{"formula": "GdVO4(100) [I4_1/amd] on Cs2SnCl6(111) [Fm-3m]", "xc": "ML-r²SCAN+rVV10", "potential step due to the interface dipole [eV]": 1.04}
{"formula": "Ge(111) [Fd-3m] on BaNb2O6(021) [C222_1]", "xc": "ML-r²SCAN+rVV10", "potential step due to the interface dipole [eV]": 1.30}